Learned estimates of DFT results for known or invented materials.

ML-r²SCAN with HSE06 band edges run on monoclinic CaTe3O8 (C2/c, no. 15), Cl substitutional on O (Cl(O)), Δμ at the growth limit of lowest defect ΔH_f (remark: further charges may be stable) finished: formation energy (E_F = E_g/2) = 1.9 eV
ML-r2SCAN run on monoclinic SrB2O3(OH)2 (P21, no. 4), (100) slab finished: ionization potential (IP) = 6.3 eV
ML-r²SCAN+rVV10 run on trigonal Ag2Ca5Ge4Se8 (P-3m1, no. 164) finished: bulk modulus B = 56 GPa
ML-r2SCAN run on Mo3Ag2 (P4/m) finished: shear modulus μ = 65 GPa
ML-r2SCAN run on rhombohedral Mg16Al6GaAg3 (R-3m, no. 166), (01-18) slab finished: work function Φ = 3.8 eV
ML-r2SCAN run on orthorhombic calcium selenate (Cmcm, no. 63), (130) slab finished: surface energy γ = 0.4 J m-2
ML-r2SCAN run on ScIr on AlN(10-10) finished: specific interfacial energy = 1.8 J m-2
ML-r²SCAN+rVV10 run on amorphous Ti39B37Si24 oxide (remark: a learned potential made the glass) finished: formation energy relative to the pure elements = -2.9 eV atom⁻¹
ML-r2SCAN run on monoclinic SrMn3S4 (P2/c, no. 13) finished: hole effective mass m_p* = 1.8 m_e
ML-r2SCAN run on monoclinic AgZn2InS4 (Cm, no. 8), (010) slab finished: ionization potential (IP) = 5.9 eV
ML-r2SCAN run on SrZr8TiC2N7 (P-3m1) finished: shear modulus μ = 147 GPa
ML-r²SCAN+rVV10 with HSE06 band edges run on Pm-3m Ti3InN(110) on F-43m ZnSe(110) (remark: this method failed a lab check) finished: electron injection barrier = 0.6 eV
ML-r²SCAN+U on a learned potential's paths run on Ti2CoAg4Sb2O12 (C2/c), O migration by the vacancy mechanism, charge: -2, path: the easiest finished: migration barrier = 0.8 eV
ML-r2SCAN run on trigonal Li6SbTe2 (P-3m1, no. 164), (0001) slab finished: surface energy γ = 0.2 J m-2
ML-r2SCAN run on N in Cu at 900 K finished: intergranular segregation free energy = -0.6 eV
ML-r2SCAN run on rhombohedral GdTi6Sn4 (R-3m, no. 166) finished: estimated band gap E_g = 0.0 eV
ML-HSE06 run on ZnNiP2S6 (P21/c) finished: estimated band gap E_g = 2.9 eV
ML-r²SCAN+rVV10 with HSE06 band edges run on hexagonal CdSe(11-20)/cubic Ge(100) interface finished: hole barrier from the film into the substrate = -1.4 eV
ML-HSE06 run on orthorhombic Fr2CdSiTe2Se2 (Fmm2, no. 42), Li substitutional on Cd (Li(Cd)) (remark: further charges may be stable) finished: (0/−) thermodynamic transition level above the valence band edge = 0.4 eV
ML-r2SCAN run on hexagonal Ca6Sn2Ge (P-62m, no. 189), (20-21) slab, from the bulk band edges finished: ionization potential (IP) = 3.0 eV
ML-r2SCAN run on trigonal V2W3Mo4 (P-3m1, no. 164), neutral vanadium-site vacancy (v(V)), V-rich finished: formation energy = 3.6 eV
ML-HSE06 run on amorphous YAlSiOx (Y:Al:Si = 39:33:28) (remark: a learned potential made the glass) finished: estimated energy gap including band tails = 5.5 eV
ML-r2SCAN run on crystalline HfNbC2 on an a-HfSiO4 substrate (remark: a learned potential made the glass) finished: work per unit area to separate the interface without relaxation = 1.2 J m-2
ML-r²SCAN with HSE06 band edges run on Ba/AlGaN2(0001) interface (remark: this method failed a lab check) finished: electron injection barrier = 0.6 eV
ML-r²SCAN with HSE06 band edges run on VPt2/ZnS(110) interface (remark: this method failed a lab check) finished: electron injection barrier = 1.4 eV
ML-r²SCAN+rVV10 with HSE06 band edges run on fcc Au(111)/cubic AlP(110) contact (remark: this method failed a lab check) finished: electron injection barrier = 0.9 eV
ML-r²SCAN+U run on InAl2VO6 (R3) finished: effective mass of electrons = 10 m_e
ML-HSE06 run on orthorhombic Be4Te3S (Pmn21, no. 31), S self-interstitial (S(i)) (remark: further charges may be stable) finished: (+/0) thermodynamic transition level above the valence band edge = 0.2 eV
ML-r²SCAN+rVV10 run on K6AsP (Cc) finished: hole effective mass m_p* = 5 m_e
ML-r²SCAN+rVV10 run on amorphous Bi-Zr-B-O-N (cation ratio Bi:Zr:B = 64:28:8, N/(N+O) = 0.3) (remark: a learned potential made the glass) finished: elastic modulus = 65 GPa
an ML model of a dielectric-dependent hybrid with spin–orbit coupling run on β-(AlxGa1−x)2O3 (x = 0.75)/β-Ga2O3 interface (substrate: β-Ga2O3(010)) (remark: this method failed a lab check) finished: hole barrier from the first layer into the second layer = -0.1 eV
ML-r²SCAN+rVV10 run on tetragonal InAlSi2S6 (I4/mcm, no. 140) finished: estimated band gap E_g = 2.4 eV